cubic neodymium copper antimonide NdCu4Sb12 (Im-3), paired Nd-on-Sb and Sb-on-Nd antisites, charge: 0; ML-DFT (r2SCAN); site-exchange energy for two neighboring atoms: 1.65 eV
cubic Ge3SnTe4 (Pm-3m), paired Ge-on-Sn and Sn-on-Ge antisites, charge: 0; ML-r2SCAN+rVV10; site-exchange energy for two neighboring atoms: -0.01 eV
triclinic aluminum indium gallium antimonide Al2In3Ga3Sb8 (P-1), paired Al-on-Ga and Ga-on-Al antisites, charge: 0; ML-DFT (r2SCAN); site-exchange energy for two neighboring atoms: -0.09 eV
tetragonal Mn4SiO10 (P-421m), paired Mn-on-O and O-on-Mn antisites, charge: 0; ML-DFT (r2SCAN); site-exchange energy for two neighboring atoms: 8.72 eV
monoclinic AlMg8B3N4O8 (P21/c), paired B-on-Mg and Mg-on-B antisites, charge: 0; ML-DFT (r2SCAN); site-exchange energy for two neighboring atoms: 3.72 eV
orthorhombic intermetallic SrAgHf (Pnma), paired Ag-on-Hf and Hf-on-Ag antisites, charge: 0; ML-DFT (r2SCAN); site-exchange energy for two neighboring atoms: 0.99 eV
ScNiGe (P-62m), Ni and Sc on each other's sites, charge: 0; ML-DFT (r2SCAN); site-exchange energy for two neighboring atoms: 2.75 eV
tetragonal lanthanum indium nickel phosphide La3In2Ni6P12 (P4/nmm), paired La-on-Ni and Ni-on-La antisites, charge: 0; ML-DFT (r2SCAN); site-exchange energy for two neighboring atoms: 4.10 eV
monoclinic intermetallic YAuZn3 (P21/m), paired Zn-on-Au and Au-on-Zn antisites, charge: 0; ML-DFT (r2SCAN); site-exchange energy for two neighboring atoms: 0.14 eV
cubic nickel vanadium germanide Ni2VGe (Fm-3m), paired Ge-on-V and V-on-Ge antisites, charge: 0; ML-DFT (r2SCAN); site-exchange energy for two neighboring atoms: 0.90 eV
orthorhombic zirconium nickel phosphide ZrNiP (Pnma), paired Ni-on-Zr and Zr-on-Ni antisites, charge: 0; ML-DFT (r2SCAN); site-exchange energy for two neighboring atoms: 3.50 eV
tetragonal gallium niobium tungsten oxide GaNbWO6 (P4/nmm), paired Nb-on-W and W-on-Nb antisites, charge: 0; ML-DFT (r2SCAN); site-exchange energy for two neighboring atoms: 0.09 eV
Sr5AlCoF16 (Ccce), Sr and F on each other's sites, charge: 0; ML-DFT (r2SCAN); site-exchange energy for two neighboring atoms: 4.80 eV
monoclinic C2H11N2O4P (P21/c), paired N-on-C and C-on-N antisites, charge: 0; ML-DFT (r2SCAN); site-exchange energy for two neighboring atoms: 0.80 eV
orthorhombic potassium copper nickel sulfide KCu2Ni2S3 (Pmm2), paired S-on-K and K-on-S antisites, charge: 0; ML-DFT (r2SCAN); site-exchange energy for two neighboring atoms: 3.40 eV
HfSc8V3Co20B8 (P4/mbm), Hf and Co on each other's sites, charge: 0; ML-DFT (r2SCAN); site-exchange energy for two neighboring atoms: 1.92 eV